{"formula": "Ge(111) with a GdSi overlayer", "xc": "ML-r²SCAN", "interface energy [J/m²]": -0.09}
{"formula": "AlN(000-1) with a Hf overlayer", "xc": "ML-r²SCAN", "interface energy [J/m²]": 0.27}
{"formula": "3C-SiC(110) with a HfIr3 overlayer", "xc": "ML-r²SCAN", "interface energy [J/m²]": 2.03}
{"formula": "Zr2Rh on Si(110), with segregated F", "xc": "ML-r²SCAN", "interface energy [J/m²]": -1.48}